| formula | space group | system | functional | remark | result |
|---|---|---|---|---|---|
| non-crystalline Si₁₃Sb₈Te₆₄S₁₅ | - | - | ML-r2SCAN with HSE06's shift | a learned potential made the glass; this method failed a lab check | estimated Tauc bandgap Eg 0.73 eV |
| W | Pm-3n | dilute Y solute | ML-r2SCAN | - | heat of solution with respect to the pure elemental solute 2.91 eV |
| K2Hg2NiBr8 | P-1 | - | ML-HSE06 | - | estimated band gap 2.99 eV |
| CdSc2O4 | Cmcm | (010) surface, from the bulk band edges | ML-HSE06 | - | ionization energy 7.09 eV |